# A fitted model's guesses for known or invented materials (not calculations)

Calculations on the (-111) surface of triclinic GeYTaN4 [P-1] with ML-r2SCAN yield an ionisation energy of 5.00 eV.
With ML-HSE06 with spin–orbit coupling, we obtain for the junction between In0.0625Al0.9375N and Al0.75Ga0.25N on Al0.1875Ga0.8125N(0001) (remark: this method failed a lab check) a valence-band edge of In0.0625Al0.9375N above that of Al0.75Ga0.25N of -0.11 eV.